Predictions of a model fitted to DFT (not calculations)

We ran ML-r2SCAN meta-GGA on orthorhombic Ti6ZnPt2 (#71) and found that its minimum plasma frequency is 1.5 eV. We ran ML-r2SCAN meta-GGA on monoclinic Ti3CuMo (#12) and found that its minimum plasma frequency is 2.2 eV. When rhombohedral Ti2Nb5AuN6 (#146) is calculated with ML-r2SCAN meta-GGA, the minimum plasma frequency is 2.2 eV. When trigonal Sc3V5PdRh3 (#164) is calculated with ML-r2SCAN meta-GGA, the minimum plasma frequency is 2.0 eV. We ran ML-r2SCAN meta-GGA on Mg12Ti4Al6Pd3N2 (C2/m) and found that its minimum plasma frequency is 1.6 eV. We ran ML-r2SCAN+U on FeRuIrO6 (P-31c) and found that its minimum plasma frequency is 1.1 eV. We ran ML-r2SCAN meta-GGA on hexagonal SrPdAu4 (#187) and found that its minimum plasma frequency is 4.2 eV. When HfAl3Fe27Si8 (R-3m) is calculated with ML-r2SCAN meta-GGA, the minimum plasma frequency is 2.6 eV. We ran ML-r2SCAN meta-GGA on monoclinic La5Ga8Sn35P28 (#6) and found that its minimum plasma frequency is 0.5 eV. When tetragonal WVPt2 (#123) is calculated with ML-r2SCAN meta-GGA, the minimum plasma frequency is 4.5 eV. We ran ML-r2SCAN+U on tetragonal Pb3TiO4 (#130) and found that its minimum plasma frequency is 0.8 eV. We ran ML-r2SCAN meta-GGA on tetragonal Hf2ZrAg3 (#123) and found that its minimum plasma frequency is 3.3 eV. We ran ML-r2SCAN meta-GGA on orthorhombic Y2Pt5Au (#55) and found that its minimum plasma frequency is 3.7 eV. We ran ML-r2SCAN meta-GGA on monoclinic Sr2Al4Cu3Pd3 (#7) and found that its minimum plasma frequency is 3.0 eV. We ran ML-r2SCAN meta-GGA on tetragonal EuAs2Hf2 (#139) and found that its minimum plasma frequency is 1.7 eV. We ran ML-r2SCAN meta-GGA on monoclinic LiFe8Si2Ag2Ru6 (#11) and found that its minimum plasma frequency is 1.9 eV.